According to ML-r2SCAN, the interface between Pd2Si and α-Ga2O3(0001) has an interface energy of 0.68 J/m².
According to ML-r2SCAN, HfW2 on InP(001) has an interface energy of 0.08 J/m².